ScGa (Cmcm), (131) surface / ML-RPBE / ΔE_OH* (RPBE): -1.73 eV